Properties predicted by machine learning (not simulated directly).

Task: estimate the ML-r²SCAN result for ZnHgS₂ (space group I-42d).
Answer: electronic permittivity 7.1

Task: estimate the ML-r2SCAN+U result for Y₃AlSi₂Ni₂O₁₂ (1 1 0) (space group I4₁/acd).
Answer: surface energy 1.9 J/m²

Q: What does ML-r²SCAN give for WCoFe₂ (space group C2/m)?
A: The plasma frequency is 3.7 eV.

Task: estimate the ML-HSE result for P-site C in SiP (space group Cmc2₁) (remark: further charges may be stable).
Answer: transition level above valence band (0/-1) 0.6 eV

Q: What does ML-r2SCAN with hybrid band edges give for amorphous Al1O0.6N0.6 on Si (remark: a learned potential made the glass; this method failed a lab check)?
A: The electron barrier is 1.1 eV.

Task: estimate the ML-r2SCAN+rVV10 result for C13H9IO2 (space group P-1).
Answer: electron effective mass 6 electron masses

Q: What does ML-r2SCAN+rVV10 give for tetragonal Si₃Ge(112) [diamond structure (110)] on tetragonal Nb₂₁S₈(100) (remark: this method failed a lab check)?
A: The work of separation is 3.0 J/m².

Q: What does ML-r2SCAN+rVV10 with HSE06 band edges give for YPO₄(100) (zircon structure) covered by Pd(001)?
A: The electron barrier is 4.2 eV.

Task: estimate the ML-r2SCAN+rVV10 result for Al₂KS₄ (space group P2₁/m).
Answer: shear modulus 17 GPa

Task: estimate the ML-r²SCAN result for LuSi on Ga2AsP(001).
Answer: interface energy -0.3 J/m²

Task: estimate the ML-r2SCAN+U result for PuTl₂F₆ (space group Immm) (remark: without LO-TO splitting).
Answer: highest zone-center phonon 458 cm⁻¹

Task: estimate the ML-r²SCAN result for Au in Cu at 500 K.
Answer: free energy of segregation to grain boundaries -0.3 eV

Task: estimate the ML-HSE result for CaWO4 (space group I41/a).
Answer: electronic permittivity 3.4

Task: estimate the ML-DD-RSH-CAM result for As on Si's site in Bi2Si3O9 (space group P63/m) (remark: further charges may be stable).
Answer: transition level above valence band (+1/0) 4.2 eV

Q: What does ML-r2SCAN+rVV10 give for glassy In₇Ge₂₁Sb₂₃Se₄₉ (remark: a learned potential made the glass)?
A: The Young's modulus is 27 GPa.

Q: What does ML-r2SCAN+U give for C6H12N2NiO6 (space group P21)?
A: The formation energy is -0.7 eV per atom.